Estimates, from a fitted model

# ML-estimated rigidity [gigapascals]
H9O4Al0.1N0.9 (P21/c): 10
H5N8: 5.7
C7Hf6Sn5Zr6: 90
CoBr3: 9
VGeTeCl7 (Pbca): 6.1
GeAlCu2: 42
BeGa2O4: 110
Mn3Sb2: 25
SrY2Al2O7 (I4/mmm): 110
SrZrPt: 24
HgGeF6 (Fm-3m): 13
GeCl2: 9
Sc2AlC: 66
TiZn2SiAs4: 28
Na0.9Li0.1I (Fm-3m): 9
Mo0.8Rh0.2: 90
LaMgIr4: 62
MnAlAg2: 34
MgPdS3 (C2/c): 27
RuV2: 110
Ca2TaNF6: 37
LiSe: 16
Zr3C4S12: 12
Ti4GaN3: 130
BaCdSi: 27
Y4Ni13N4: 68
Zr0.8Hf0.2: 39
NbSbLu: 46
Zn0.1924Cu0.5476Fe0.18Mg0.08Al1.99O4 (Fd-3m): 100
Mg3Fe2Ge3O12: 77
Ti3Si0.24Ge0.76C2: 130
Ca3SnF8: 33